These calculated values have been blurred a little, so none is exact

monoclinic hafnia, pair made of Hf-site Ca and Hf-site Al by approximate HSE06 hybrid DFT (remark: the host may rearrange around Al_Hf–Ca_Hf(0); the host may rearrange around Al_Hf–Ca_Hf(-1)) -> charge-state transition level (0/-) under the CBM 5.04 eV
α-aluminum oxide (R-3c), pair made of Al-site Si and Al-site Si by approximate HSE06 hybrid DFT -> complex binding energy for neutral pair from neutral constituents (energy released on pairing) 2.2 eV
rutile germania, pair made of O-site N and Ge-site As by approximate HSE06 hybrid DFT (remark: As_Ge–N_O(+4) has rearranged away from the named sites; As_Ge–N_O(+4) may not be converged) -> complex binding energy for (As_Ge-N_O)^{••••} from As_Ge^{•} + N_O^{•••} (energy released on pairing) -0.61 eV
IGZO (InGaZnO4) (P2/m), pair made of interstitial O and Ga-site Si, chemically ordered alloy by approximate HSE06 hybrid DFT -> complex binding energy for neutral pair from neutral constituents (energy released on pairing) 0.28 eV
silicon (Si), pair made of Cr in an interstitial position and a substitutional Au dopant by approximate HSE06 hybrid DFT -> complex binding energy for (Au_Si-Cr_i)^{•} from Au_Si^{×} + Cr_i^{•} (energy released on pairing) 1.23 eV
zinc-blende boron arsenide, diffusion of interstitial Si, net charge 0 by approximate r2SCAN meta-GGA -> 3D migration barrier 1.77 eV
alpha-quartz silicon dioxide, pair made of interstitial O and Si-site C by approximate HSE06 hybrid DFT (remark: the host may rearrange around C_Si–O_i(+2)) -> charge-state transition level (2+/+) referenced to the VBM 0.33 eV
Ag (Fm-3m), Ta migration by the vacancy mechanism, fcc, on Ag's site, paired with a vacancy of Ag by approximate r2SCAN meta-GGA (remark: The lowest form has the vacancy as far from the guest as the definition allows, so they may repel, and be kept together only by the definition) -> 3D migration barrier 1.35 eV
germanium (Ge), vacancy-mediated C diffusion on the Ge sublattice, net charge 0 by approximate r2SCAN meta-GGA (remark: The final single points moved r2SCAN's barrier by -0.16 eV, so it depends on the k-points, or on which electronic state a run finds; At the lowest form or the saddle a carrier is only weakly bound, and spreads over much of the supercell) -> 3D migration barrier 2.39 eV
gallium(III) nitride (GaN), pair made of Ga-site Mn and Ga-site Be by approximate HSE06 hybrid DFT -> charge-state transition level (-/2-) referenced to the VBM 2.74 eV
A-type lanthana, pair made of O-site N and O-site F by approximate HSE06 hybrid DFT -> complex binding energy for (F_O-N_O)^{×} from F_O^{•} + N_O′ (energy released on pairing) 0.2 eV
BN (P63/mmc), Ga migration by the interstitial mechanism, hexagonal, charge +1 by approximate HSE06 hybrid DFT -> (0 0 1) in-plane migration barrier 0.21 eV
ordered Hf0.5Zr0.5O2 (Pc), pair made of an O monovacancy and Hf-site Sc, chemically ordered alloy by approximate HSE06 hybrid DFT -> charge-state transition level (2+/+) referenced to the VBM 0.19 eV
4H-silicon carbide, pair made of interstitial C and Si-site Ge by approximate HSE06 hybrid DFT -> complex binding energy for (Ge_Si-C_i)^{•} from Ge_Si^{×} + C_i^{•} (energy released on pairing) -0.29 eV
Si2N2O (Cmc21), Cu migration by the interstitial mechanism, orthorhombic, charge +1 by approximate r2SCAN meta-GGA -> barrier to migration in the [0 0 1] direction 0.52 eV
bixbyite scandia, pair made of an O monovacancy and Sc-site Si by approximate HSE06 hybrid DFT -> complex binding energy for (Si_Sc-V_O)′′′ from Si_Sc′ + V_O′ + e⁻ (energy released on pairing) 1.75 eV
magnesia (MgO), pair made of a Mg monovacancy and Mg-site Sc by approximate HSE06 hybrid DFT -> complex binding energy for (Sc_Mg-V_Mg)′ from Sc_Mg^{•} + V_Mg′′ (energy released on pairing) 1.3 eV
monoclinic ZrO2 (P21/c), Cl on O's site next to Sc on Zr's site by approximate HSE06 hybrid DFT -> charge-state transition level (0/-) referenced to the VBM 5.1 eV
tetragonal STO, diffusion of interstitial As, net charge +5 by approximate r2SCAN meta-GGA -> 3D migration barrier 1.7 eV
rutile (titania), pair made of Ti-site Nb and Ti-site Al by approximate HSE06 hybrid DFT (remark: sensitive to the host's soft mode) -> complex binding energy for neutral pair from neutral constituents (energy released on pairing) 2.86 eV
zinc-blende ZnS, diffusion of interstitial H, singly negative by approximate HSE06 hybrid DFT -> 3D migration barrier 0.64 eV
indium(III) phosphide (InP), vacancy-mediated Fe diffusion on the In sublattice, triply negative, unpaired electrons: 5 by approximate HSE06 hybrid DFT -> 3D migration barrier 1.31 eV
cuprite copper(I) oxide, diffusion of interstitial Sb, singly positive by approximate HSE06 hybrid DFT (remark: The lowest form's or the saddle's largest moves, in the smaller cell and then in HSE06, add up to over 0.8 Å, so HSE06's value is less sure; In HSE06, in the smaller cell, the end of a hop relaxed to below the form that HSE06's barrier counts from, so that barrier may be too low by about 0.2 eV) -> 3D migration barrier 0.07 eV
aluminum nitride (AlN), pair made of H in an interstitial position and Al-site Ca by approximate HSE06 hybrid DFT -> charge-state transition level (0/2-) under the CBM 1.8 eV